Machine-learning estimates for possibly hypothetical materials (not first-principles results)

When the cubic ZnS(110)/rhombohedral Y6WO12(10-11) heterojunction, lattice match 2 is calculated with ML-r²SCAN+rVV10 with HSE06 band edges, the Ev(film) - Ev(substrate) is 1.5 eV.

When the tetragonal BaS3(001)/cubic Ca3SnO(100) heterojunction is calculated with ML-r²SCAN+rVV10 with HSE06 band edges, the Ev(film) - Ev(substrate) is -2.3 eV.

When the orthorhombic InBr(010)/cubic Cu3NbSe4(100) heterojunction is calculated with ML-r²SCAN+rVV10 with HSE06 band edges, the Ev(film) - Ev(substrate) is 0.7 eV.

When the tetragonal AgLaOS(001)/matlockite-type CaHBr(001) heterojunction is calculated with ML-r²SCAN+rVV10 with HSE06 band edges, the Ev(film) - Ev(substrate) is 3.1 eV.

We ran ML-r²SCAN+rVV10 with HSE06 band edges on Ia-3 Mg3P2(110) on R-3c Sr3W2O9(11-23) and found that its Ev(film) - Ev(substrate) is 3.2 eV.

When Pm-3m SrTiO3(100) on Pnma LaCrO3(110) is calculated with ML-r²SCAN+rVV10 with HSE06 band edges, the Ev(film) - Ev(substrate) is -0.6 eV.

We ran ML-r²SCAN+rVV10 with HSE06 band edges on the trigonal ZrS2(0001)/tetragonal CuInS2(101) heterojunction and found that its Ev(film) - Ev(substrate) is -0.7 eV.

We ran ML-r²SCAN+rVV10 with HSE06 band edges on F-43m GaSb(110) on C2/m Zn2V2O7(021) and found that its Ev(film) - Ev(substrate) is 3.1 eV.

We ran ML-r²SCAN+rVV10 with HSE06 band edges on I-42d CuAlTe2(001) on I-42d AgAlSe2(110) and found that its Ev(film) - Ev(substrate) is 0.7 eV.

When P63/mmc ScAl3C3(10-12) on Fm-3m HfO2(111) is calculated with ML-r²SCAN+rVV10 with HSE06 band edges, the Ev(film) - Ev(substrate) is 3.4 eV.

We ran ML-r²SCAN+rVV10 with HSE06 band edges on Cm ScAl3N4(010) [wurtzite (11-20)] on P63mc ZnO(10-10) and found that its Ev(film) - Ev(substrate) is 0.4 eV.

We ran ML-r²SCAN+rVV10 with HSE06 band edges on Fm-3m ZrO2(111) on I4/mcm CsN3(110) and found that its Ev(film) - Ev(substrate) is -2.7 eV.

We ran ML-r²SCAN+rVV10 with HSE06 band edges on the orthorhombic InGaN2(100) [wurtzite (11-20)]/cuprite Cu2O(110) heterojunction and found that its Ev(film) - Ev(substrate) is -0.3 eV.

We ran ML-r²SCAN+rVV10 with HSE06 band edges on the monoclinic LaTaO4(100)/orthorhombic PbO(100) heterojunction and found that its Ev(film) - Ev(substrate) is -1.2 eV.

We ran ML-r²SCAN+rVV10 with HSE06 band edges on the cubic GaAs(110)/rhombohedral SbI3(10-11) heterojunction and found that its Ev(film) - Ev(substrate) is 1.1 eV.

When the monoclinic V2O5(001)/cubic NaBr(100) heterojunction is calculated with ML-r²SCAN+rVV10 with HSE06 band edges, the Ev(film) - Ev(substrate) is -2.2 eV.

When the orthorhombic Ag2GeS3(100)/tetragonal SnO2(100) heterojunction is calculated with ML-r²SCAN+rVV10 with HSE06 band edges, the Ev(film) - Ev(substrate) is 2.7 eV.

When the tetragonal PdS(100)/rhombohedral RbLaO2(0001) heterojunction, lattice match 4 is calculated with ML-r²SCAN+rVV10 with HSE06 band edges, the Ev(film) - Ev(substrate) is -0.2 eV.

When the tetragonal BiOCl(001)/rhombohedral KLaO2(10-14) heterojunction, lattice match 2 is calculated with ML-r²SCAN+rVV10 with HSE06 band edges, the Ev(film) - Ev(substrate) is -2.7 eV.

When the tetragonal AgInS2(101)/hexagonal ZnO(10-10) heterojunction is calculated with ML-r²SCAN+rVV10 with HSE06 band edges, the Ev(film) - Ev(substrate) is 1.2 eV.

We ran ML-r²SCAN+rVV10 with HSE06 band edges on I-42d CuBS2(101) on P-3m1 Mg3Nb6O11(11-20) and found that its Ev(film) - Ev(substrate) is -0.7 eV.

When the monoclinic SrNb2O6(101)/Ca2PbO4(001) (I4/mmm) heterojunction is calculated with ML-r²SCAN+rVV10 with HSE06 band edges, the Ev(film) - Ev(substrate) is -0.7 eV.

When C2/c BiVO4(010) on P3221 SiO2(10-11), fit 2 is calculated with ML-r²SCAN+rVV10 with HSE06 band edges, the Ev(film) - Ev(substrate) is 1.3 eV.

We ran ML-r²SCAN+rVV10 with HSE06 band edges on I4/mmm Ba2HfS4(001) on Fd-3m MgAl2O4(110) and found that its Ev(film) - Ev(substrate) is 2.1 eV.